Approximate values from a learned model for real and hypothetical materials (not simulated directly):

formula	space group	method	magnetic polarization J [T]
Rb₂NaPuCl₆	Fm3̄m	ML-r2SCAN+U	0.191
V₃Co₅Si₄	Cc	ML-r2SCAN meta-GGA	0.163